These calculated values have been blurred a little, so none is exact.

Applied to Au_i diffusion in zinc-blende GaP (-1 charge state), approximate r²SCAN gives the migration energy (E_m) for three-dimensional transport as about 1.0 eV.
With the approximate r²SCAN functional, the barrier to migration along the (0 0 1) plane for Ge_i diffusion in bulk 2H-MoS2 (neutral) (remark: r2SCAN's barrier changed by -0.16 eV from the smaller supercell to the larger, so it may not be converged in the cell's size) works out to about 0.68 eV.
Question: For S_i diffusion in monoclinic HfO2 (-2 charge state) (remark: r2SCAN's barrier changed by +0.62 eV from the smaller supercell to the larger, so it may not be converged in the cell's size; The r2SCAN search in 240 sites also met a path whose top is at only about 1.2 eV), what is the barrier to migration along the (1 0 0) plane in approximate r²SCAN? Answer: 1.97 eV.
In the approximate HSE description of diffusion of O-site Cl via O vacancies in θ-Al2O3 (+3 charge state), the migration barrier height along [0 1 0] is about 2.29 eV.
The barrier to migration along the (0 0 1) plane that approximate r²SCAN assigns to Sb_i diffusion in rhombohedral LiTaO3 (+5 charge state) is about 4.00 eV.
The approximate r²SCAN migration barrier height along [1 0 0] for Mn migration by the interstitial mechanism in HfZrO4 (Pc, ordered ferroelectric, charge 0, unpaired electrons: 1) (remark: If the spin changes on the way, to 3 unpaired electrons, the barrier in r2SCAN could be as low as 1.76 eV; If the spin changes on the way, to 3 unpaired electrons, the barrier in HSE06 could be as low as 1.50 eV) is 2.27 eV.
Going by approximate r²SCAN, the migration barrier height along [1 0 0] for P_i diffusion in polar orthorhombic HfO2 (-1 charge state) should be 0.54 eV.
Applied to Ag_i diffusion in rhombohedral YOF (+1 charge state), approximate r²SCAN gives the migration energy (E_m) for three-dimensional transport as about 2.9 eV.
The migration energy (E_m) for three-dimensional transport that approximate r²SCAN assigns to S migration by the interstitial mechanism in Sc2O3 (Ia-3, bixbyite, charge -2) (remark: In r2SCAN a form with the displaced host atom further from the guest, or the host further rearranged, lies up to 1.1 eV below the lowest compact form) is about 1.37 eV.
In the case of Ga_i diffusion in cuprite Cu2O (+1 charge state), the migration energy (E_m) for three-dimensional transport from approximate HSE is 0.68 eV.
System: Pd migration by the interstitial mechanism in GaAs (F-43m, zinc-blende, charge 0); functional: approximate r²SCAN; migration energy (E_m) for three-dimensional transport: about 0.63 eV.
We report the approximate r²SCAN migration energy (E_m) for three-dimensional transport for Fe migration by the vacancy mechanism in BAs (F-43m, zinc-blende, on B's site, paired with a vacancy of B, charge -3, unpaired electrons: 1) (remark: If the spin changes on the way, to 3 unpaired electrons, the barrier in r2SCAN could be as low as 2.51 eV; In HSE06 the form with 3 unpaired electrons is 0.38 eV lower, and its own barrier is 2.86 eV; In r2SCAN, in the smaller cell, this record's own spin lies at only 2.30 eV at the highest saddle of the path with 3 unpaired electrons) as about 3.3 eV.
The migration energy (E_m) for three-dimensional transport for Sb_i diffusion in zinc-blende BN (-1 charge state), according to approximate HSE, is 5.5 eV.
[approximate HSE] The migration energy (E_m) for three-dimensional transport for Cl migration by the vacancy mechanism in ZnSe (F-43m, zinc-blende, on Se's site, paired with a vacancy of Se, charge +3) (remark: The guest and the vacancy have formal charges of one sign, so they may repel, and be kept together only by the definition) is about 1.1 eV.
For N migration by the vacancy mechanism in SnO (P4/nmm, tetragonal, on O's site, paired with a vacancy of O, charge -1) (remark: In r2SCAN, at the highest saddle, a mostly filled level lies 0.15 eV above the host's conduction edge, so with that method's gap the defect may not hold this charge there), the barrier to migration along the (0 0 1) plane expected from approximate r²SCAN is about 1.8 eV.
